Output of a DFT surrogate (not calculations)

compound, symmetry, theory, E-modulus [GPa]
CuCd2BS4, I-4, ML-r²SCAN, 82
Cu2TiS3, Cc, ML-r²SCAN, 74
cubic Rb2PtCl6 (rubidium hexachloroplatinate(IV)), "Fm-3m, #225", ML-r2SCAN+rVV10, 27.1
tetragonal BaCaPr2Co8P8, "I4mm, #107", ML-r2SCAN+rVV10, 167
orthorhombic CoSi2Ni, "Fmm2, #42", ML-r²SCAN, 233
trigonal SnGe2Te3, "P3m1, #156", ML-r2SCAN+rVV10, 65
tetragonal HfCu5B2, "I4/mmm, #139", ML-GGA-PBEsol, 208
monoclinic Ca2NiH4, "C2/c, #15", ML-r²SCAN, 84